Within ML-r²SCAN+rVV10, a-Se0.68Ge0.26S0.06 (remark: a learned potential made the glass) is found to have a Young's modulus of 13.1 GPa. Within ML-r²SCAN+rVV10, amorphous Hf40Si60 at 2.513 g/cm³ (remark: a learned potential made the glass) is found to have a Young's modulus of 148 GPa. a-Te0.83Ge0.11Sb0.06 was studied in ML-r²SCAN+rVV10 (remark: a learned potential made the glass), where its Young's modulus equals 19.7 GPa. amorphous zinc tin indium oxide (Sn/(Zn+Sn+In) = 0.28, In/(Zn+Sn+In) = 0.26) was studied in ML-r²SCAN+rVV10 (remark: a learned potential made the glass), where its Young's modulus equals 109 GPa. Within ML-r²SCAN+rVV10, amorphous Si28Bi30Te42 (remark: a learned potential made the glass) is found to have a Young's modulus of 24.0 GPa. a-S0.61Ge0.22Se0.12Te0.05 was studied in ML-r²SCAN+rVV10 (remark: a learned potential made the glass), where its Young's modulus equals 12.6 GPa. Within ML-r²SCAN+rVV10, a-SiTiOx (Si:Ti = 72:28) (remark: a learned potential made the glass) is found to have a Young's modulus of 63 GPa. amorphous Nb50Hf42Ta8 oxide was studied in ML-r²SCAN+rVV10 (remark: a learned potential made the glass), where its Young's modulus equals 96 GPa. a-S0.72Te0.18Sn0.1 was studied in ML-r²SCAN+rVV10 (remark: a learned potential made the glass), where its Young's modulus equals 15.7 GPa. amorphous silicon-carbon (48 at.% Si and 52 at.% C, mass density 2.202 g cm⁻³) was studied in ML-r²SCAN+rVV10 (remark: a learned potential made the glass), where its Young's modulus equals 169 GPa. a-Ti0.76Nb0.24Ox was studied in ML-r²SCAN+rVV10 (remark: a learned potential made the glass), where its Young's modulus equals 109 GPa. Within ML-r2SCAN, Ni0.61P0.2Ti0.13B0.06 metallic glass (remark: a learned potential made the glass; the modulus is about 15% above a fully relaxed glass's) is found to have a Young's modulus of 137 GPa. Within ML-r2SCAN, Nb0.41Co0.31Si0.15Hf0.13 metallic glass (remark: a learned potential made the glass; the modulus is about 15% above a fully relaxed glass's) is found to have a Young's modulus of 147 GPa. amorphous Ge20S14Ta66 was studied in ML-r²SCAN+rVV10 (remark: a learned potential made the glass), where its Young's modulus equals 154 GPa. Zr0.81Ta0.14Ge0.05 metallic glass was studied in ML-r2SCAN (remark: a learned potential made the glass; the modulus is about 15% above a fully relaxed glass's), where its Young's modulus equals 73 GPa. Within ML-r²SCAN+rVV10, a-Al0.36Te0.35Se0.18Sb0.11 (remark: a learned potential made the glass) is found to have a Young's modulus of 32.4 GPa. Fe0.65B0.21W0.12Cr0.02 metallic glass was studied in ML-r2SCAN (remark: a learned potential made the glass; the modulus is about 15% above a fully relaxed glass's), where its Young's modulus equals 185 GPa. Within ML-r²SCAN+rVV10, a-Ti0.6Nb0.24La0.16Ox (remark: a learned potential made the glass) is found to have a Young's modulus of 103 GPa. amorphous Ge52Nb20Se28 was studied in ML-r²SCAN+rVV10 (remark: a learned potential made the glass), where its Young's modulus equals 64 GPa. Within ML-r²SCAN+rVV10, a-Y0.72Nb0.28Ox (remark: a learned potential made the glass) is found to have a Young's modulus of 109 GPa. a-Sn0.51Ge0.49 was studied in ML-r²SCAN+rVV10 (remark: a learned potential made the glass), where its Young's modulus equals 62 GPa. Within ML-r²SCAN+rVV10, a-Ta0.49Si0.45Te0.06Ox (remark: a learned potential made the glass) is found to have a Young's modulus of 73 GPa. Within ML-r²SCAN+rVV10, amorphous P5Ge2Ca93 (remark: a learned potential made the glass) is found to have a Young's modulus of 18.6 GPa. Ni0.52B0.24Zr0.24 metallic glass was studied in ML-r2SCAN (remark: a learned potential made the glass; the modulus is about 15% above a fully relaxed glass's), where its Young's modulus equals 142 GPa.